Mg₅Pd₆Al (space group Immm) / ML-r2SCAN / root-mean-square Fermi velocity 8.6 ×10⁵ m/s
HoCo₄B₄ (space group P4₂/nmc) / ML-r2SCAN / root-mean-square Fermi velocity 2.12 ×10⁵ m/s
LaMgIn₆ (space group P1) / ML-r2SCAN / root-mean-square Fermi velocity 6.91 ×10⁵ m/s
LaPd₂TeO₆ (space group P4mm) / ML-r2SCAN / root-mean-square Fermi velocity 3.26 ×10⁵ m/s
AgZnP₄ (space group Cmmm) / ML-r2SCAN / root-mean-square Fermi velocity 6.89 ×10⁵ m/s
Ca₂PdSn (space group P2₁/m) / ML-r2SCAN / root-mean-square Fermi velocity 4.26 ×10⁵ m/s
Ti₂Se (space group Cm) / ML-r2SCAN / root-mean-square Fermi velocity 1.63 ×10⁵ m/s
YZrZnNi2Pt5 (space group P-31m) / ML-r2SCAN / root-mean-square Fermi velocity 3.84 ×10⁵ m/s
Ba₂MgGa₇ (space group P-3c1) / ML-r2SCAN / root-mean-square Fermi velocity 6.19 ×10⁵ m/s
La₃Ag₆Al₂ (space group P-1) / ML-r2SCAN / root-mean-square Fermi velocity 3.03 ×10⁵ m/s
BaLaAl₂Si₄Ni₂ (space group I4/mcm) / ML-r2SCAN / root-mean-square Fermi velocity 5.14 ×10⁵ m/s
V₆ZnCo₂Ni₂ (space group C2/m) / ML-r2SCAN / root-mean-square Fermi velocity 1.87 ×10⁵ m/s
ScPtAl (space group Pnma) / ML-r2SCAN / root-mean-square Fermi velocity 4.57 ×10⁵ m/s
Zr8AlSb2 (space group C2/m) / ML-r2SCAN / root-mean-square Fermi velocity 2.28 ×10⁵ m/s
CsIn4Bi3 (space group R-3c) / ML-r2SCAN+rVV10 / root-mean-square Fermi velocity 4.93 ×10⁵ m/s
Ba₄ZrIr₃O₁₂ (space group R-3m) / ML-r2SCAN / root-mean-square Fermi velocity 1.09 ×10⁵ m/s
Be₂Al₄MoWC₅ (space group R-3m) / ML-r2SCAN / root-mean-square Fermi velocity 4.98 ×10⁵ m/s
Y₄In₅Ga₂ (space group P2/m) / ML-r2SCAN / root-mean-square Fermi velocity 4.76 ×10⁵ m/s
V₁₆ZnCo₃Au₄C₈ (space group P31m) / ML-r2SCAN / root-mean-square Fermi velocity 2.07 ×10⁵ m/s
Ba₂NiAl₂ (space group C2/m) / ML-r2SCAN / root-mean-square Fermi velocity 3.31 ×10⁵ m/s
HfIr₂Pd₈ (space group Immm) / ML-r2SCAN / root-mean-square Fermi velocity 2.99 ×10⁵ m/s
Mn₂Rh₃Te (space group Pm) / ML-r2SCAN / root-mean-square Fermi velocity 3.27 ×10⁵ m/s
La₃Mn₃As₆Pt₁₃ (space group P2₁/m) / ML-r2SCAN / root-mean-square Fermi velocity 2.95 ×10⁵ m/s
Cr5GeB2 (space group Immm) / ML-r2SCAN / root-mean-square Fermi velocity 1.74 ×10⁵ m/s
La₃Bi₂Te (space group P-3m1) / ML-r2SCAN+rVV10 / root-mean-square Fermi velocity 6.05 ×10⁵ m/s
La₈RhMg₃ (space group P6₃mc) / ML-r2SCAN / root-mean-square Fermi velocity 1.81 ×10⁵ m/s
As5Pd2Bi5 (space group C2/m) / ML-r2SCAN+rVV10 / root-mean-square Fermi velocity 5.98 ×10⁵ m/s
V₂Pt₂Co₂GaAl (space group P-4m2) / ML-r2SCAN / root-mean-square Fermi velocity 2.47 ×10⁵ m/s
Sm₄Y₂Zn₃O₁₀ (space group P4/mmm) / ML-r2SCAN / root-mean-square Fermi velocity 7.89 ×10⁵ m/s
MoRh2Al8 (space group Immm) / ML-r2SCAN / root-mean-square Fermi velocity 5.79 ×10⁵ m/s
Eu₂Cr₂O₇ (space group C2/m) / ML-r2SCAN / root-mean-square Fermi velocity 0.513 ×10⁵ m/s
Nb12AuAs3 (space group Pmmm) / ML-r2SCAN / root-mean-square Fermi velocity 1.90 ×10⁵ m/s